Machine-learning estimates, not calculations

[ML-estimated r2SCAN+rVV10] Mo3Ga(110)/MgBr2(0001) (remark: this method failed a lab check: work of separation): interfacial work of separation = 0.5 J/m2
[ML-estimated r2SCAN+rVV10] Ag(001) bonded to RuSi(110) (remark: this method has passed no lab check, and failed one on pairs that react): interfacial work of separation = 2.3 J/m2
[ML-estimated r2SCAN+rVV10] HfSi2(010)/ScSe(100): interfacial work of separation = 1.9 J/m2
[ML-estimated r2SCAN+rVV10] NbB(111)/ZrN(100): interfacial work of separation = 2.8 J/m2
[ML-estimated r2SCAN+rVV10] Imm2 Cu2GeTe3(121) on P21/c MoO2(100): interfacial work of separation = 1 J/m2
[ML-estimated r2SCAN+rVV10] P63/mmc Co(10-10) on Fddd RuAl2(101) (remark: this method failed a lab check: work of separation): interfacial work of separation = 4.1 J/m2
[ML-estimated r2SCAN+rVV10] YPd3(111)/AlInAs2(100) [zincblende (110)] (remark: this method failed a lab check: work of separation): interfacial work of separation = 1.9 J/m2
[ML-estimated r2SCAN+rVV10] ScB12(110)/YNiBi(110) (remark: this method failed a lab check: work of separation): interfacial work of separation = 2.6 J/m2
[ML-estimated r2SCAN+rVV10] MgAl2C2(10-11)/Bi2GeO5(110): interfacial work of separation = 1.5 J/m2
[ML-estimated r2SCAN+rVV10] Fm-3m Cu(111) on F-43m BeS(111)B (remark: this method failed a lab check: work of separation): interfacial work of separation = 1.2 J/m2
[ML-estimated r2SCAN+rVV10] NbGa3(101)/Ba2ZrO4(001) (remark: this method failed a lab check: work of separation): interfacial work of separation = 0.9 J/m2
[ML-estimated r2SCAN+rVV10] Pm-3m TbZn(110) on P6/mmm LaGa2(10-11): interfacial work of separation = 2 J/m2